Neural-network predictions for materials that may not exist:

CuCr9Ge2 (P-3c1) was studied in ML-r2SCAN, where its shear modulus equals 95 GPa.